Surrogate-model predictions

With ML-estimated r2SCAN+rVV10, we obtain for ruthenium disulfide (100) [Pa-3] with a SrPd2(100) [Fd-3m] overlayer (remark: this method failed a lab check: work of separation) a work of separation of 1.89 J/m².

With ML-estimated r2SCAN+rVV10, we obtain for lanthanum antimonide (100) [Fm-3m] with a cobalt aluminide (110) [Pm-3m] overlayer a work of separation of 1.91 J/m².

Calculations on lithium telluride (110) [Fm-3m] with a silver subfluoride (10-10) [P-3m1] overlayer with ML-estimated r2SCAN+rVV10 (remark: this method failed a lab check: work of separation) yield a work of separation of 1.18 J/m².

Calculations on thallium fluoride (100) [Pbcm] with a titanium diboride (10-11) [P6/mmm] overlayer with ML-estimated r2SCAN+rVV10 (remark: this method failed a lab check: work of separation) yield a work of separation of 0.59 J/m².

With ML-estimated r2SCAN+rVV10, we obtain for Pnma GeS(100) on R-3m KPrO2(0001) a work of separation of 0.31 J/m².

Calculations on SrMg(110) [Pm-3m] with a vanadium monoboride (010) [Cmcm] overlayer with ML-estimated r2SCAN+rVV10 yield a work of separation of 2.09 J/m².

Calculations on AlInAs2(100) [P-4m2] [zincblende (110)] with a barium bismuthate (010) [C2/m] overlayer with ML-estimated r2SCAN+rVV10 yield a work of separation of 2.18 J/m².

Calculations on strontium metatantalate (100) [Pnma] with a lanthanum gallate (001) [Pnma] overlayer with ML-estimated r2SCAN+rVV10 yield a work of separation of 2.56 J/m².

Calculations on lanthanum fluorosulfide (001) [P4/nmm] with a copper tantalum selenide (100) [P-43m] overlayer with ML-estimated r2SCAN+rVV10 yield a work of separation of 0.84 J/m².

With ML-estimated r2SCAN+rVV10, we obtain for terbium arsenate (100) [I41/amd] with a zirconium germanate (112) [I41/a] overlayer a work of separation of 1.75 J/m².

Calculations on Fm-3m LaSe(100) on Pbam PbZrO3(001) with ML-estimated r2SCAN+rVV10 (remark: this method failed a lab check: work of separation) yield a work of separation of 2.13 J/m².

With ML-estimated r2SCAN+rVV10, we obtain for holmium(0001) [P63/mmc] with an YPt2(111) [Fd-3m] overlayer a work of separation of 3.77 J/m².

With ML-estimated r2SCAN+rVV10, we obtain for AuSn(10-10) [P63/mmc] with a Nb2Se(001) [C2/m] overlayer a work of separation of 0.99 J/m².

With ML-estimated r2SCAN+rVV10, we obtain for Imm2 Cu2GeTe3(121) on P-31m PbSb2O6(11-20) (remark: this method failed a lab check: work of separation) a work of separation of 0.96 J/m².

With ML-estimated r2SCAN+rVV10, we obtain for barium hexafluoronickelate(IV) (11-20) [R-3m] with a tin(100) [I41/amd] overlayer (remark: this method failed a lab check: work of separation) a work of separation of 1.32 J/m².

Calculations on gold(001) on top of Ti-terminated titanium diboride (0001) (aluminium diboride type) with ML-estimated r2SCAN+rVV10 (remark: this method has passed no lab check, and failed one on pairs that react) yield a work of separation of 4.43 J/m².

Calculations on beryllium sulfide (111)B [F-43m] with a thulium(0001) [P63/mmc] overlayer with ML-estimated r2SCAN+rVV10 (remark: this method failed a lab check: work of separation) yield a work of separation of 2.09 J/m².

With ML-estimated r2SCAN+rVV10, we obtain for lanthanum(001) on top of Re-terminated rhenium diboride (0001) (rhenium diboride type) (remark: this method has passed no lab check, and failed one on pairs that react) a work of separation of 2.94 J/m².

With ML-estimated r2SCAN+rVV10, we obtain for LuMg(100) [Pm-3m] with a trivanadium silicide (100) [Pm-3n] overlayer a work of separation of 3.11 J/m².

Calculations on Mo3B2(201) [P4/mbm] with a vanadium(110) [Im-3m] overlayer with ML-estimated r2SCAN+rVV10 yield a work of separation of 5.89 J/m².

With ML-estimated r2SCAN+rVV10, we obtain for germanium dioxide (101) [P42/mnm] with a Ti3O(0001) [P-31c] overlayer (remark: this method failed a lab check: work of separation) a work of separation of 6.97 J/m².

Calculations on magnesium(0001) on top of zinc tungstate (010) (wolframite type) with ML-estimated r2SCAN+rVV10 (remark: this method failed a lab check: a work of adhesion's change between two substrates) yield a work of separation of 1.09 J/m².

Calculations on Pnma NiSi(001) on Cmcm CrB(021) with ML-estimated r2SCAN+rVV10 yield a work of separation of 4.44 J/m².

Calculations on YCuO2(11-20) [P63/mmc] with a Ba2ZrO4(001) [I4/mmm] overlayer with ML-estimated r2SCAN+rVV10 yield a work of separation of 1.36 J/m².

Calculations on InGaN2(100) [Pmc21] [wurtzite (11-20)] with a lithium sulfide (110) [Fm-3m] overlayer with ML-estimated r2SCAN+rVV10 yield a work of separation of 0.9 J/m².

With ML-estimated r2SCAN+rVV10, we obtain for manganese(II) fluoride (110) [P42/mnm] with a pentavanadium trisilicide (100) [I4/mcm] overlayer (remark: this method failed a lab check: work of separation) a work of separation of 1.96 J/m².

With ML-estimated r2SCAN+rVV10, we obtain for ThNi2(10-11) [P6/mmm] with a gold(100) [Fm-3m] overlayer a work of separation of 2.97 J/m².

Calculations on holmium monotelluride (100) [Fm-3m] with a CuAu(101) [P4/mmm] overlayer with ML-estimated r2SCAN+rVV10 yield a work of separation of 1.71 J/m².

Calculations on lanthanum monoselenide (100) [Fm-3m] with a manganese antimonide (10-11) [P63/mmc] overlayer with ML-estimated r2SCAN+rVV10 yield a work of separation of 1.65 J/m².

Calculations on YGa2(10-11) [P6/mmm] with a BaAg5(11-21) [P6/mmm] overlayer with ML-estimated r2SCAN+rVV10 yield a work of separation of 1.77 J/m².

Calculations on ruthenium monosilicide (100) [P213] with a zirconium digermanide (010) [Cmcm] overlayer with ML-estimated r2SCAN+rVV10 (remark: this method failed a lab check: work of separation) yield a work of separation of 3.12 J/m².

Calculations on Fm-3m Pd(111) on R-3m RbTmS2(0001) with ML-estimated r2SCAN+rVV10 (remark: this method failed a lab check: work of separation) yield a work of separation of 0.51 J/m².